Rough figures, taken from calculations and perturbed at random

With approximate HSE06 hybrid DFT, we obtain for Si on Hf's site next to a vacancy of Hf in HfO2 (space group Pca21) (remark: the host may rearrange around Si_Hf–v_Hf(-2); Si_Hf–v_Hf(-4) may not be converged) a charge-state transition level (2-/4-) under the CBM of 3.73 eV.